rhombohedral Si4O9 (space group R-3c) was studied in ML-r2SCAN+rVV10, where its bulk modulus K equals 56 GPa.
Within ML-DFT (r2SCAN), monoclinic Ag6Sc6Ge6Se17S4 (space group C2/c) is found to have a bulk modulus K of 49.1 GPa.
CrRhBi2 (space group Pmn21) was studied in ML-DFT (r2SCAN), where its bulk modulus K equals 78 GPa.
Within ML-DFT (r2SCAN), Sc3Ga5O12 (space group P21) is found to have a bulk modulus K of 175 GPa.
Within ML-DFT (r2SCAN), cubic NaPbPd6O8 (sodium lead palladium oxide) (space group Pm-3) is found to have a bulk modulus K of 175 GPa.
Al(OH)2Cl·2H2O (space group C2/c) was studied in ML-r2SCAN+rVV10, where its bulk modulus K equals 29.5 GPa.
PdRe2O8 (space group Fddd) was studied in ML-DFT (r2SCAN), where its bulk modulus K equals 17.8 GPa.
Within ML-DFT (r2SCAN), CsZn4(BO3)(PO4)2 (space group P21/m) is found to have a bulk modulus K of 50.3 GPa.
trigonal Li3CuSi2Pt10 (space group P3m1) was studied in ML-DFT (r2SCAN), where its bulk modulus K equals 186 GPa.
hexagonal La3In4F15 (lanthanum indium fluoride) (space group P63cm) was studied in ML-DFT (r2SCAN), where its bulk modulus K equals 58 GPa.
Sc15Ru8Pt8Ge (space group F-43m) was studied in ML-DFT (r2SCAN), where its bulk modulus K equals 160 GPa.
Within ML-DFT (r2SCAN), Th2SbN (space group I-43d) is found to have a bulk modulus K of 107 GPa.